Estimates for ideal, clean interfaces

- Zr5Te4(110) (I4/m) deposited on Mg(10-11) (P63/mmc): ML-estimated r²SCAN+rVV10 interfacial work of separation 1.02 J/m^2
- P-62m CaP(10-10) on Fd-3m Si(110): ML-estimated r²SCAN+rVV10 interfacial work of separation 2.04 J/m^2
- YbSi2(10-11) (P6/mmm) deposited on Ba3As2O8(01-12) (R-3m): ML-estimated r²SCAN+rVV10 (remark: this method failed a lab check: work of separation) interfacial work of separation 0.9 J/m^2
- RbTmO2(10-14) (R-3m) deposited on K3OI(110) (Pm-3m): ML-estimated r²SCAN+rVV10 interfacial work of separation 0.28 J/m^2